Machine-learning estimates, not calculations

## hexagonal lanthanum oxide, P<sub>O</sub>–Sc<sub>La</sub> center
ML-estimated HSE06 results
remark: shallow levels aren't counted
(3+/5+) level's depth below the conduction band minimum: 3.11 eV